Output of a DFT surrogate for known or invented materials (not calculations):

* IrPt3Ge4 [P21/m], (10-3) surface: ML-DFT (r2SCAN) electron work function 4.91 eV